| Crystal | Symmetry | System | Method | Result |
|---|---|---|---|---|
| NbFeRuGa | F-43m | at 300 K | ML-r2SCAN | lattice thermal conductivity κ_pure of isotopically pure material 25 W/mK |
| Ba6SnGeO8 | P-1 | - | ML-r2SCAN | mean κ_lat at 300 K with no phonon–isotope scattering (r2SCAN phonon BTE) 1.0 W/mK |